| Compound | Space group | System | Method | Remark | (0/−) acceptor level below the conduction band [eV] |
|---|---|---|---|---|---|
| Zn4P6N12Se | I-43m, no. 217 | sulfur incorporated on the selenium sublattice | ML-HSE06 | further charges may be stable | 1.22 |
| YLaO3 | Pnma, no. 62 | strontium incorporated on the lanthanum sublattice | ML-r2SCAN with HSE06 band edges | further charges may be stable | 5.43 |
| Cs3La3Cr2FeS7 | Pnma, no. 62 | bismuth incorporated on the sulfur sublattice | ML-HSE06 | further charges may be stable | 0.94 |
| AgMg2AlCo4 | P42/mmc | Co vacancy | ML-HSE06 | further charges may be stable | 0.51 |
| CaSnAsP | I212121 | P vacancy | ML-DD-RSH-CAM | further charges may be stable | 0.88 |
| GaAlP2 | R3m, no. 160 | calcium incorporated on the gallium sublattice | ML-r2SCAN with HSE06 band edges | further charges may be stable | 1.98 |
| K3TaSe4 | Pnma, no. 62 | molybdenum incorporated on the tantalum sublattice | ML-r2SCAN+rVV10 with HSE06 band edges | further charges may be stable | 0.85 |
| K2O2 | C2/m, no. 12 | oxygen vacancy | ML-r2SCAN with HSE06 band edges | further charges may be stable | 1.43 |
| Cu2CdSiTe2Se2 | Fmm2, no. 42 | lithium incorporated on the cadmium sublattice | ML-HSE06 | further charges may be stable | 1.13 |
| Ba2GeO4 | P21/c, no. 14 | oxygen self-interstitial | ML-r2SCAN with HSE06 band edges | further charges may be stable | 3.18 |
| LuY3O6 | C2, no. 5 | silicon incorporated on the oxygen sublattice | ML-r2SCAN with HSE06 band edges | further charges may be stable | 1.64 |
| Sc3GaO6 | R-3, no. 148 | nickel incorporated on the scandium sublattice | ML-HSE06 | further charges may be stable | 4.63 |
| GaScS3 | C2/m | Mg on Ga's site | ML-HSE06 | further charges may be stable | 2.09 |
| Mg4Te3S | Pmn21, no. 31 | fluorine incorporated on the sulfur sublattice | ML-r2SCAN+rVV10 with HSE06 band edges | further charges may be stable | 0.92 |
| Rb5LaO4 | Pmmn, no. 59 | oxygen vacancy | ML-HSE06 | further charges may be stable | 0.01 |
| Mg4Se3S | Pmn21 | F on S's site | ML-HSE06 | further charges may be stable | 0.57 |
| ScOCl | Pmmn, no. 59 | zirconium incorporated on the scandium sublattice | ML-r2SCAN+rVV10 with HSE06 band edges | further charges may be stable | 0.46 |
| KCuHgSiS4 | P1 | Li on Hg's site | ML-r2SCAN with HSE06 band edges | further charges may be stable | 1.77 |
| Ra7Zr(BO3)6 | R-3, no. 148 | boron vacancy | ML-HSE06 | further charges may be stable | 3.45 |
| Cu2MgSiTe4 | I-42m, no. 121 | indium incorporated on the magnesium sublattice | ML-HSE06 | further charges may be stable | 0.24 |
| WHf2Se2S4 | P1, no. 1 | sulfur vacancy | ML-HSE06 | further charges may be stable | 0.19 |
| MgCdTe2 | Pmn21, no. 31 | lithium incorporated on the cadmium sublattice | ML-DD-RSH-CAM | further charges may be stable | 2.29 |
| SrZr4(PS4)6 | R-3, no. 148 | nitrogen incorporated on the sulfur sublattice | ML-HSE06 | further charges may be stable | 2.05 |
| SrLiSF | P4/nmm, no. 129 | lithium vacancy | ML-HSE06 | further charges may be stable | 3.76 |